- VCs$_{3}$O$_{3}$Se (P2$_{1}$/m, monoclinic), O–V antisite pair, charge: 0: ML-r2SCAN+rVV10 formation energy of a close antisite pair 6.5 eV
- Fe$_{2}$Ta$_{2}$C$_{3}$ (C2/m, monoclinic), Fe–Ta antisite pair, charge: 0: ML-DFT-r2SCAN formation energy of a close antisite pair 2.2 eV
- GaMnV$_{2}$ (Fm$\bar{3}$m, cubic), Ga–Mn antisite pair, charge: 0: ML-DFT-r2SCAN formation energy of a close antisite pair 0.4 eV
- Ti4SiC2 (Cmcm), Si and Ti on each other's sites, charge: 0: ML-DFT-r2SCAN formation energy of a close antisite pair 4.4 eV
- Co$_{8}$CrTiZr$_{9}$ (P$\bar{1}$, triclinic), Cr–Co antisite pair, charge: 0: ML-DFT-r2SCAN formation energy of a close antisite pair 0.1 eV
- In$_{2}$AsP (R3m, rhombohedral), As–In antisite pair, charge: 0: ML-DFT-r2SCAN formation energy of a close antisite pair 2.9 eV
- Cu$_{3}$LaO$_{6}$ (C2/c, monoclinic), La–Cu antisite pair, charge: 0: ML-r2SCAN+rVV10 formation energy of a close antisite pair 3.4 eV
- CaS (P2, monoclinic), Ca–S antisite pair, charge: 0: ML-r2SCAN+rVV10 formation energy of a close antisite pair 10.3 eV
- Zn$_{2}$NiTi (Fm$\bar{3}$m, cubic), Ti–Ni antisite pair, charge: 0: ML-DFT-r2SCAN formation energy of a close antisite pair 1.2 eV
- ZnAg$_{2}$SiS$_{4}$ (Pmn2$_{1}$, orthorhombic), Ag–Zn antisite pair, charge: 0: ML-DFT-r2SCAN formation energy of a close antisite pair 0.3 eV
- Bi$_{2}$MgCa$_{2}$ (Cmc2$_{1}$, orthorhombic), Ca–Mg antisite pair, charge: 0: ML-r2SCAN+rVV10 formation energy of a close antisite pair 1.3 eV
- Nb2Cu2B (Cm), Cu and B on each other's sites, charge: 0: ML-DFT-r2SCAN formation energy of a close antisite pair 1.1 eV
- InAl$_{5}$Ca$_{5}$ (P$\bar{6}$m2, hexagonal), Al–In antisite pair, charge: 0: ML-DFT-r2SCAN formation energy of a close antisite pair 0.4 eV
- Fe$_{4}$YGe$_{2}$ (P4$_{2}$/mnm, tetragonal), Fe–Ge antisite pair, charge: 0: ML-DFT-r2SCAN formation energy of a close antisite pair 1.5 eV
- ZnCu$_{2}$GeS$_{4}$ (I$\bar{4}$2m, tetragonal), Cu–Zn antisite pair, charge: 0: ML-DFT-r2SCAN formation energy of a close antisite pair 0.2 eV
- PtCaSi (P$\bar{6}$m2, hexagonal), Pt–Ca antisite pair, charge: 0: ML-DFT-r2SCAN formation energy of a close antisite pair 4.5 eV